Values estimated by a neural network for materials that may not exist.

When a (1 2 -1)-oriented Ga3Cr8PO18 surface (space group P21/m) is calculated with ML-BEEF-vdW, on RPBE's structures, the BEEF-vdW hydrogen adsorption energy E_ads is -0.50 eV.

When the (113) surface of PtNiS (space group Fmmm) is calculated with ML-BEEF-vdW, on RPBE's structures, the BEEF-vdW oxygen adsorption energy E_ads is 1.28 eV.

When the (100) surface of Hf4Tl3SnSe8 (space group I4) is calculated with ML-RPBE, the RPBE adsorption energy of C is 3.57 eV.

When a (0 0 1)-oriented GdSrPt surface (space group Pnma) is calculated with an ML model of the study of adsorption in HSE06 (starting from r²SCAN's structures), the HSE06 adsorption energy of H2O is -0.77 eV.

When a (10-12)-oriented HfZr3 surface (space group P63/mmc) is calculated with ML-r²SCAN, the energy of sulfur adsorption with the regularized-restored SCAN (r²SCAN) functional is -3.88 eV.

We ran an ML model of the study of adsorption in HSE06+D4 (starting from r²SCAN's structures) on the (0001) surface plane of NiTeO3 (nickel tellurite) (space group R-3) and found that its NH3 adsorption energy (HSE06+D4) is -0.58 eV.

When a (1 0 -1)-oriented NbSF3 surface (space group P2/c) is calculated with ML-RPBE, the RPBE adsorption energy of O is 1.56 eV.

When the (210) surface of Ni2Zn (space group Pnma) is calculated with ML-r²SCAN, the energy of hydrogen adsorption with the regularized-restored SCAN (r²SCAN) functional is -0.78 eV.

We ran ML-RPBE on a (2 1 0)-oriented BaRuSi surface (space group Pnma) and found that its RPBE adsorption energy of N is -0.36 eV.

We ran ML-r²SCAN on a (1 1 0)-oriented YPd4AuAl2 surface (space group Pc) and found that its r²SCAN adsorption energy of NH3 is -1.15 eV.

When a (1 0 1)-oriented Co2VIn surface (space group P4/mmm) is calculated with an ML model of the study of adsorption in HSE06+D4 (starting from r²SCAN's structures), the energy of adsorption of oxygen from D4-corrected HSE06 is -1.67 eV.

When a (1 1 0)-oriented ScAu4In surface (space group I-4) is calculated with ML-RPBE, the RPBE adsorption energy of O is 0.21 eV.

We ran ML-RPBE on a (0 1 1)-oriented LaMg3Sc8Bi4Ir4 surface (space group P21/m) and found that its RPBE adsorption energy of C is 2.25 eV.

When a (1 1 0)-oriented CrBe7 surface (space group Fm-3m) is calculated with ML-r²SCAN, the energy of hydrogen adsorption with the regularized-restored SCAN (r²SCAN) functional is -0.81 eV.

We ran ML-RPBE on the (001) surface of Sc2Te (space group P42/mnm) and found that its RPBE adsorption energy of H is -0.97 eV.

We ran ML-RPBE on the (100) surface of KNaMgGeO4 (space group Pca21) and found that its RPBE adsorption energy of C is 4.52 eV.

When a (1 1 0)-oriented PdZn surface (space group Pm-3m) is calculated with ML-RPBE, the RPBE adsorption energy of CO is -0.70 eV.

When a (1 0 0)-oriented ZrTa5C4 surface (space group C2/m) is calculated with an ML model of the study of adsorption in HSE06 (starting from r²SCAN's structures), the E_ads(H) from HSE06 is -1.32 eV.

When a (0 0 1)-oriented Ac20Si2P2S39 surface (space group P42/n) is calculated with an ML model of the study of adsorption in HSE06 (starting from r²SCAN+rVV10's structures), the E_ads(O) from HSE06 is 0.96 eV.

When a (0 1 0)-oriented ScCo2B2 surface (space group P-1) is calculated with an ML model of the study of adsorption in HSE06 (starting from r²SCAN+rVV10's structures), the E_ads(H) from HSE06 is -1.02 eV.

We ran an ML model of the study of adsorption in HSE06 (starting from r²SCAN's structures) on a (0 0 1)-oriented Ba3Al2O6 surface (space group I4/mmm) and found that its E_ads(F) from HSE06 is 1.05 eV.

When a (11-20)-oriented CaCo4Ga3 surface (space group R-3m) is calculated with ML-r²SCAN, the r²SCAN adsorption energy of H2O is -0.85 eV.

We ran an ML model of the study of adsorption in HSE06 (starting from r²SCAN's structures) on a (10-11)-oriented CaMg2Sb2 surface (space group P-3m1) and found that its HSE06 adsorption energy of CO is -0.34 eV.

We ran ML-RPBE on a (1 1 0)-oriented Sc7SnSe6S surface (space group P2/c) and found that its RPBE adsorption energy of O is -1.20 eV.

We ran ML-RPBE on the (0001) surface of K2Na2VMo5O17 (space group P-6m2) and found that its RPBE adsorption energy of H is -0.02 eV.

We ran ML-RPBE on the (131) surface of Mg8Sn2Bi (space group C2/m) and found that its RPBE adsorption energy of O is -1.86 eV.

When the (121) surface of CaCu8P4 (space group I4/m) is calculated with ML-r²SCAN, the r²SCAN adsorption energy of CH3 is 0.44 eV.

We ran ML-r²SCAN on a (1 0 2)-oriented NiPd5Zn4 surface (space group P4/mmm) and found that its energy of nitrogen adsorption with the regularized-restored SCAN (r²SCAN) functional is 0.44 eV.

We ran an ML model of the study of adsorption in HSE06+D4 (starting from r²SCAN's structures) on the (1 0 0) surface plane of GeO2 (germanium dioxide) (space group P42/mnm) and found that its NH3 adsorption energy (HSE06+D4) is -1.38 eV.

We ran an ML model of the study of adsorption in HSE06+D4 (starting from r²SCAN+rVV10's structures) on a (1 1 0)-oriented Sc2NiAg surface (space group Fm-3m) and found that its CO adsorption energy (HSE06+D4) is -2.29 eV.

When a (1 1 2)-oriented DyNi2B2N surface (space group I4/mmm) is calculated with an ML model of the study of adsorption in HSE06+D4 (starting from r²SCAN's structures), the energy of adsorption of hydrogen from D4-corrected HSE06 is -0.85 eV.

When a (1 0 1)-oriented Mn2VSe6 surface (space group C2/m) is calculated with ML-r²SCAN, the r²SCAN adsorption energy of OH is 0.49 eV.